Estimated by a model fitted to DFT

At the ML-HSE06 level, a complex of N on the C sublattice and the Sb_C substitutional defect at nearest-neighbour separation in 4H-SiC shows a binding energy (positive if they attract) (N_C(+1) + Sb_C(+1) + 2 e⁻ → N_C–Sb_C(0)) of 0.56 eV.
At the ML-HSE06 level, interstitial vanadium adjacent to a Ca atom occupying a Sn lattice site in tetragonal rutile tin dioxide shows a binding energy (isolated defects minus complex) for (Ca_Sn-vanadium_i)⁺² formed from Ca_Sn⁻¹ + vanadium_i⁺³ of 2.49 eV.
At the ML-HSE06 level, the nearest-neighbour pair of F occupying one N site and a vacant N site in wurtzite GaN shows a Fermi-level-dependent binding energy at the conduction band's bottom of 0.88 eV.
According to ML-HSE06, a Ni interstitial beside Si in place of one Al atom in alpha-Al2O3 has a complex binding energy, Si_Al(+1) + Ni_i(+1) → Si_Al–Ni_i(+2) of -0.3 eV.
According to estimated HSE06, a titanium atom occupying a zinc site next to tungsten at a zinc site in zinc-blende ZnTe has a pair binding energy (Ti_Zn(0) + W_Zn(+1) → Ti_Zn–W_Zn(+1)) of 0.2 eV.
At the estimated HSE06 level, substitutional niobium on the germanium sublattice beside gallium on the germanium site in alpha-quartz GeO2 (P3121) shows a reaction energy gain for Ga_Ge(0) + Nb_Ge(+1) → Ga_Ge–Nb_Ge(+1) of 0.35 eV.
At the estimated HSE06 level, the nearest-neighbour pair of one Fe atom in place of a host Hf atom and the H interstitial in m-HfO2 shows a fixed-charge binding energy (q = +2) of -0.09 eV.
According to ML-predicted HSE06, Ga on Zr's site next to In on Zr's site in zircon-type ZrSiO4 has a binding energy (positive if they attract) (Ga_Zr(0) + In_Zr(0) → Ga_Zr–In_Zr(0)) of 0.59 eV.